ML estimates for known or invented materials (not simulated directly).

## V₄SnPb₃S₁₂F₄ (P1̄)
ML-r²SCAN and r²SCAN+rVV10 results
highest polar longitudinal frequency: 527 cm-1

## Nd(HCl)(BCl₄)₂Cl (P2₁/m)
ML-r²SCAN results
highest polar longitudinal frequency: 2427 cm-1

## BaHgAuGeSe₄ (C2)
ML-r²SCAN and r²SCAN+rVV10 results
highest polar longitudinal frequency: 297 cm-1

## Sr₃PbS₄ (Pmn2₁)
ML-r²SCAN and r²SCAN+rVV10 results
highest polar longitudinal frequency: 278 cm-1

## HoCuS₂ (Pnma)
ML-r²SCAN results
highest polar longitudinal frequency: 357 cm-1

## Bi₄Se₃S₃ (Pmc2₁)
ML-r²SCAN and r²SCAN+rVV10 results
highest polar longitudinal frequency: 277 cm-1

## BaCa₂(AsO₄)₂ (I4̄3m)
ML-r²SCAN and PBEsol+U results
highest polar longitudinal frequency: 870 cm-1

## Hf₄O₅N₂ (I4cm)
ML-r²SCAN results
highest polar longitudinal frequency: 804 cm-1

## HgV₂O₂F₈ (P1̄)
ML-r²SCAN and r²SCAN+rVV10 results
highest polar longitudinal frequency: 1111 cm-1

## LaAgCaTe3 (P21/m)
ML-r²SCAN+rVV10 and r²SCAN results
highest polar longitudinal frequency: 202 cm-1

## Cu2SnF8 (P-1)
ML-r²SCAN+rVV10 and r²SCAN results
highest polar longitudinal frequency: 659 cm-1

## C10H8O3 (P-1)
ML-r²SCAN and r²SCAN+rVV10 results
highest polar longitudinal frequency: 3294 cm-1

## Mg₂CdSb₂ (Cmc2₁)
ML-r²SCAN and r²SCAN+rVV10 results
highest polar longitudinal frequency: 264 cm-1

## Ba2Ag2TeSF2 (P4mm)
ML-r²SCAN results
highest polar longitudinal frequency: 327 cm-1

## Cs₄SiS₄ (Cc)
ML-r²SCAN and r²SCAN+rVV10 results
highest polar longitudinal frequency: 523 cm-1

## Rb₆PrSc₃Cl₁₈ (Pc)
ML-r²SCAN and r²SCAN+rVV10 results
highest polar longitudinal frequency: 369 cm-1

## BGaAs2 (I-42d)
ML-r²SCAN+rVV10 and r²SCAN results
highest polar longitudinal frequency: 678 cm-1

## RaBe(CO3)F2 (P63/m)
ML-r²SCAN results
highest polar longitudinal frequency: 1567 cm-1

## RbP(SeCN)4 (P1)
ML-r²SCAN results
highest polar longitudinal frequency: 2207 cm-1

## CoFeIn2O6 (C222)
ML-r²SCAN+U and HSE06 results
highest polar longitudinal frequency: 700 cm-1

## Sn2SeS3 (Cm)
ML-r²SCAN+rVV10 and r²SCAN results
highest polar longitudinal frequency: 337 cm-1

## BiHgS₂Br (C2/m)
ML-r²SCAN results
highest polar longitudinal frequency: 324 cm-1

## Hf₄Zr₃O₁₄ (P321)
ML-r²SCAN results
highest polar longitudinal frequency: 756 cm-1

## LaSi6N8 (Imm2)
ML-r²SCAN results
highest polar longitudinal frequency: 1150 cm-1

## Rb₂PtCl₆ (Fm3̄m)
ML-r²SCAN and r²SCAN+rVV10 results
highest polar longitudinal frequency: 334 cm-1

## Cs₂Hf(IO₃)₆ (R3̄)
ML-r²SCAN results
highest polar longitudinal frequency: 845 cm-1

## Ba₂CaSb₂ (P2₁/c)
ML-r²SCAN+rVV10 and r²SCAN results
highest polar longitudinal frequency: 215 cm-1

## MnCo(CO₃)₂ (R3̄)
ML-r²SCAN+U and HSE06 results
highest polar longitudinal frequency: 1565 cm-1

## RbBiV₂O₇ (P2/c)
ML-r²SCAN+U and HSE06 results
highest polar longitudinal frequency: 1004 cm-1

## SbMg₂GaSe₆ (R3)
ML-r²SCAN results
highest polar longitudinal frequency: 299 cm-1

## CoNb₃(PO₄)₆ (R3)
ML-r²SCAN results
highest polar longitudinal frequency: 1275 cm-1

## Sr₆CdHf(BO₃)₆ (R3̄)
ML-r²SCAN results
highest polar longitudinal frequency: 1359 cm-1